formula & space group & functional & remark & lower limit of lattice thermal conductivity [W m-1 K-1] \\
\hline
Al12VSi4Pt & P-3m1 & ML-r2SCAN & probably metallic, and in good metals electrons carry most of the heat & 1.22 \\